ML estimates for real and hypothetical materials (not simulated directly):

When monolayer InSe on In(001) is calculated with ML-r2SCAN+rVV10 with HSE06 band edges (remark: this method failed a lab check), the electron barrier is 0.14 eV.